The numbers that follow are not calculations or measurements: all are machine-learned estimates of what the specified method would give. Some random noise has been added.

The relaxed work of adhesion obtained with surrogate r2SCAN for an overlayer of Bi(0001) on LaScO3(010) (orthorhombic perovskite structure) with Cl impurities at 7.6e14 cm⁻² at the buried interface (remark: not checked against measurements) is 1.2 J/m2.
At the surrogate r2SCAN+rVV10 level, the relaxed interfacial work of separation for a layer of Ru(0001) on a substrate of HfO2(111) (baddeleyite structure) with 13.3 atoms of P per square nanometre sandwiched between them (remark: this method failed a lab check: a work of adhesion's change between two substrates) is about 0.7 J/m2.
Q: What is the surrogate r2SCAN+rVV10 relaxed work of separation (cost per unit area of detaching the film, with the impurity on the more favourable face) for Sn(100) on B-ended aluminium diboride-type ScB2(0001) with S at 12.6 atoms per nm² where the two meet (remark: this method has passed no lab check, and failed one on pairs that react)? A: 0.6 J/m².
For the relaxed separation work (lower of the values for leaving the impurity on the film or on the substrate) for W(110) on Hf-ended HfB2(0001) (aluminium diboride structure) with O at 9.4 atoms per nm² where the two meet (remark: not checked against measurements), the surrogate r2SCAN value is about 1.4 J/m2.
Our surrogate r2SCAN+rVV10 estimate of the relaxed adhesion energy (work per area to split the interface, minimized over which surface keeps the impurity) for a layer of Rh(001) on a substrate of CaF2(111) (fluorite structure) with 2.0e14 Cl atoms per square centimetre sandwiched between them (remark: this method failed a lab check: a work of adhesion's change between two substrates) is 0.3 J/m².
